Output of a DFT surrogate for known or invented materials

[ML-r2SCAN+U and HSE06] Cr1 Nb1 O6 P1 (P-1): optical dielectric constant = 4.03
[ML-DFT-r2SCAN] Cl4 H4 I1 In4 N1 (Cm): r2SCAN high-frequency relative permittivity = 5.46
[ML-PBEsol+U] ordered NbSn0.5Ge0.5O4 (P4_2/m): optical dielectric constant = 5.86
[ML-DFT-r2SCAN] tantalum ruthenium tin selenide Ta2Ru2SnSe (I-42d): r2SCAN high-frequency relative permittivity = 18.8
[ML-DFT-HSE06] AlAsS4 (P-42c): optical dielectric constant = 4.26
[ML-DFT-r2SCAN] B9 O28 P4 Sb3 (P1): r2SCAN high-frequency relative permittivity = 2.93
[ML-DFT-HSE06] magnesium beryllium chromium fluoride Mg3BeCr8F48 (P-1): optical dielectric constant = 2.49
[ML-DFT-HSE06] Ge1 Hf1 O16 Pb5 Sn5 (C2): optical dielectric constant = 5.35
[ML-DFT-HSE06] yttrium magnesium scandium sulfide YMgScS4 (Imma): optical dielectric constant = 5.08
[ML-DFT-r2SCAN] Ge1 O6 P1 Y1 (P312): r2SCAN high-frequency relative permittivity = 3.48
[ML-DFT-HSE06] La4TiO4Se4 (C2/m): optical dielectric constant = 6.54
[ML-DFT-r2SCAN] Br2 H1 I3 S3 Sc4 (P1): r2SCAN high-frequency relative permittivity = 5.14
[ML-DFT-r2SCAN] Sr3Y6Pt2S16 (C2/m): r2SCAN high-frequency relative permittivity = 6.29
[ML-DFT-HSE06] As8 Ca2 Cd3 Ge1 (P-1): optical dielectric constant = 11.7
[ML-DFT-HSE06] potassium samarium oxide KSmO2 (R-3m): optical dielectric constant = 3.31
[ML-DFT-HSE06] cesium palladium oxide CsPdO (Cmcm): optical dielectric constant = 4.55
[ML-r2SCAN and HSE06] Br1 O6 S1 Sr1 (P-31c): optical dielectric constant = 3.23
[ML-r2SCAN and r2SCAN+rVV10] Na2Sn2S3 (C2/c): optical dielectric constant = 6.51
[ML-DFT-r2SCAN] Ag1 Sb1 Sc2 Te2 (I-4m2): r2SCAN high-frequency relative permittivity = 15.2
[ML-r2SCAN and r2SCAN+rVV10] GeO (Pca21): optical dielectric constant = 5.48
[ML-DFT-r2SCAN] LuPO4 (I41/amd): r2SCAN high-frequency relative permittivity = 3.14
[ML-DFT-r2SCAN] sodium gallium chloride NaGaCl4 (P2_1/c): r2SCAN high-frequency relative permittivity = 2.54
[ML-r2SCAN and r2SCAN+rVV10] indium gallium selenide In2GaSe4 (P-31m): optical dielectric constant = 6.89
[ML-r2SCAN+U and HSE06] Mn6InHS2O8 (P3m1): optical dielectric constant = 4.17
[ML-DFT-HSE06] Fe1 Mn6 O18 Ru2 Ta3 (P1): optical dielectric constant = 5.63
[ML-DFT-r2SCAN] yttrium americium scandium sulfide Y2AmScS6 (Cc): optical dielectric constant = 7.38
[ML-DFT-HSE06] Al2 Cl1 H6 Li1 O6 (P6_3/mcm): optical dielectric constant = 2.37
[ML-DFT-r2SCAN] Na8 P8 Pd1 Pt7 S32 (R3c): optical dielectric constant = 5.50
[ML-DFT-r2SCAN] Sn3WO6 (R-3): optical dielectric constant = 6.89
[ML-r2SCAN and r2SCAN+rVV10] Cl4 Cu2 I2 Na1 Tl1 (C2): optical dielectric constant = 5.17
[ML-DFT-r2SCAN] lithium strontium copper arsenide LiSr2CuAs2 (P-6m2): r2SCAN high-frequency relative permittivity = 9.3
[ML-DFT-HSE06] Ag2 Ba1 Ge1 S4 (Aea2): optical dielectric constant = 5.43